{"compound": "Zn0.8125Cd0.1875S0.625Se0.375/GaAs0.125P0.875 on Al0.6875Ga0.3125P(001)", "method": "ML-HSE06+SOC", "remark": "this method failed a lab check", "electron barrier from Zn0.8125Cd0.1875S0.625Se0.375 into GaAs0.125P0.875 [eV]": 0.30}
{"compound": "Al", "system": "dilute V impurity", "method": "ML-DFT (r2SCAN)", "impurity solution energy relative to its pure element [eV]": -0.74}